Predictions of a model fitted to DFT (not first-principles results)

- Be₂B₂₄C in C222, C-site Cr (Cr_C), defect formation energy minimized over growth conditions: ML-r2SCAN with HSE06 band edges (remark: further charges may be stable) E_form at the VBM (q = -1) 5.0 eV
- HSi₂P₃ in Cc, vacancy on the H sublattice (V_H), defect formation energy minimized over growth conditions: ML-r2SCAN with HSE06 band edges (remark: further charges may be stable) E_form at the VBM (q = -1) 2.3 eV